# A fitted model's guesses for materials that may not exist

ML-DFT (r2SCAN) run on trigonal Co3Ge2Mn (P-3m1, no. 164) finished: lead of parallel spins over the best other order = 68 meV per magnetic atom
ML-r2SCAN+rVV10 run on triclinic C3FeO3S (P-1, no. 2) finished: density = 2.24 g/cm³
ML-r2SCAN shifted to the HSE06 gap run on monoclinic K2MnS6Zr2 (C2/m, no. 12) finished: direct absorption at 589 nm = 0.1 per μm
ML-DFT (r2SCAN) run on rhombohedral Co16MgSi15 (R3, no. 146) finished: lead of parallel spins over the best other order = 3 meV per magnetic atom